Rough figures, taken from calculations and perturbed at random

| compound | symmetry | case | functional | result |
|---|---|---|---|---|
| Cu | Fm-3m | interstitially diffusing H, fcc | approximate r2SCAN | migration barrier (in all three dimensions) 0.12 eV |
| TiO2 | P42/mnm | Cu on interstitial sites with charge +1, rutile | approximate HSE06 | activation energy for migration (along [0 0 1]) 0.15 eV |